Estimates for ideal, clean interfaces

| compound | theory | remark | interfacial work of separation [J m⁻²] |
|---|---|---|---|
| HoHg (110) (Pm-3m) on Ti2GaN (0001) (P6_3/mmc) | surrogate r2SCAN+rVV10 | - | 3.1 |
| V2C (111)–Ti (0001) interface | surrogate r2SCAN+rVV10 | this method has passed no lab check, and failed one on pairs that react | 4.6 |
| HoMg (100) (Pm-3m) on CaS (100) (Fm-3m) | surrogate r2SCAN+rVV10 | this method failed a lab check: work of separation | 0.8 |
| YSi (111) (Cmcm) on BaO (100) (Fm-3m) | surrogate r2SCAN+rVV10 | this method failed a lab check: work of separation | 0.8 |
| I4/mmm TiAl3(001) on Cmcm YGe3(021) | surrogate r2SCAN+rVV10 | - | 2.7 |
| Mo5Si3 (110) (I4/mcm) on Cu2SnTe3 (010) (Imm2) | surrogate r2SCAN+rVV10 | - | 2.2 |
| R-3c Cr2O3(0001) on P63/mmc BaAgSb(0001) | surrogate r2SCAN+rVV10 | - | 1.6 |
| V3S (100) (I-42m) on Cu (111) (Fm-3m) | surrogate r2SCAN+rVV10 | - | 2.9 |
| LaBi (100) (Fm-3m) on LaNbO4 (110) (C2/c) | surrogate r2SCAN+rVV10 | this method failed a lab check: work of separation | 0.8 |
| TmIn3 (110) (Pm-3m) on TaTe2 (20-1) (C2/m) | surrogate r2SCAN+rVV10 | - | 1.1 |
| CuAu3 (110) (Pm-3m) on NbIr3 (111) (Pm-3m) | surrogate r2SCAN+rVV10 | - | 3.3 |
| AuSn4 (010) (Ccce) on CrN (100) (Fm-3m) | surrogate r2SCAN+rVV10 | this method failed a lab check: work of separation | 0.9 |